Values estimated by a neural network for materials that may not exist (not first-principles results).

Sr2Zr in C2/m; ML-r2SCAN; formation enthalpy 0.16 eV/atom
Ti4AgSb3Te15S3 in Cmmm; ML-r2SCAN; elastic shear modulus 12.9 GPa